Rough figures, taken from calculations and perturbed at random.

The entry for As interstitial migration in bixbyite In2O3 (Ia-3, 5+ charge state) (remark: r2SCAN's barrier changed by -0.31 eV from the smaller supercell to the larger, so it may not be converged in the cell's size; In r2SCAN a form with the displaced host atom further from the guest, or the host further rearranged, lies up to 0.2 eV below the lowest compact form) records the approximate HSE migration barrier (in all three dimensions) as 0.96 eV.
For Fe interstitial migration in diamond-cubic C (Fd-3m, neutral charge state, unpaired electrons: 2), the migration barrier (in all three dimensions) at the approximate r²SCAN level of theory is 1.1 eV.
Approximate HSE | vacancy-assisted diffusion of substitutional Zr on Ga sites in AsGa (2- charge state) | migration barrier (in all three dimensions) | about 2.0 eV
What does approximate HSE give for the migration barrier (within the (0 0 1) plane) of Ar interstitial migration in tetragonal OSn (P4/nmm, neutral charge state) (remark: The lowest form's or the saddle's largest moves, in the smaller cell and then in HSE06, add up to over 0.8 Å, so HSE06's value is less sure)? 0.3 eV.
The migration barrier (in all three dimensions) obtained with approximate r²SCAN for Ge interstitial migration in AlAs (neutral charge state) is 0.8 eV.
The approximate r²SCAN value of the migration barrier (in all three dimensions) for vacancy-assisted diffusion of substitutional Al on Cd sites in CdTe (1- charge state) is about 2.03 eV.
The approximate HSE migration barrier (within the (0 0 1) plane) for C interstitial migration in bulk 2H-S2W (P6_3/mmc, neutral charge state) is 2.7 eV.
Turning to Ta interstitial migration in garnet Al5O12Y3 (Ia-3d, 2+ charge state, unpaired electrons: 1) (remark: By the program's test, r2SCAN's top is a crossing of two electronic states, and not a smooth saddle), the approximate r²SCAN migration barrier (in all three dimensions) amounts to 1.4 eV.
Using approximate HSE, we find that the migration barrier (along [0 0 1]) for Al interstitial migration in orthorhombic N2OSi2 (Cmc2_1, 3+ charge state) is about 0.5 eV.
Density functional theory with approximate HSE puts the migration barrier (within the (0 0 1) plane) for C interstitial migration in rhombohedral AlLaO3 (R-3c, 4+ charge state) at about 1.72 eV.
[approximate r²SCAN] The migration barrier (within the (0 0 1) plane) for Co interstitial migration in bulk 2H-S2W (P6_3/mmc, neutral charge state, unpaired electrons: 1) is 0.57 eV.
In approximate HSE, the migration barrier (within the (1 0 0) plane) associated with Ag interstitial migration in monoclinic HfO2 (P2_1/c, 2+ charge state, unpaired electrons: 1) is about 3.1 eV.
Approximate r²SCAN predicts the migration barrier (along [0 1 0]) for Ge interstitial migration in θ-Al2O3 (C2/m, 4+ charge state) (remark: In r2SCAN a form with the displaced host atom further from the guest, or the host further rearranged, lies up to 0.2 eV below the lowest compact form) to be 1.16 eV.
For Cu interstitial migration in zinc-blende BN (F-43m, 1+ charge state), approximate r²SCAN gives the migration barrier (in all three dimensions) as about 0.95 eV.
With the approximate HSE functional, the migration barrier (within the (0 0 1) plane) for Si interstitial migration in rhombohedral FOY (R-3m, neutral charge state) (remark: In r2SCAN a form with the displaced host atom further from the guest, or the host further rearranged, lies up to 0.4 eV below the lowest compact form; In r2SCAN the search met a form with two or more host atoms on other elements' sites, 1.7 eV under the path's top) works out to 0.79 eV.
Property: migration barrier (in all three dimensions); system: Si interstitial migration in diamond-cubic C (Fd-3m, neutral charge state, unpaired electrons: 2) (remark: If the spin changes on the way, to 0 unpaired electrons, the barrier in r2SCAN could be as low as 4.75 eV; If the spin changes on the way, to 0 unpaired electrons, the barrier in HSE06 could be as low as 4.83 eV, or lower if opposite spins part); approximate r²SCAN value: 6.88 eV.
Entry for Be interstitial migration in fluorite-type CaF2 (Fm-3m, 2+ charge state): approximate HSE migration barrier (in all three dimensions) = about 0.78 eV.
We consider Ni interstitial migration in monoclinic O2Zr (P2_1/c, neutral charge state), for which the approximate r²SCAN migration barrier (within the (1 0 0) plane) is 1.16 eV.
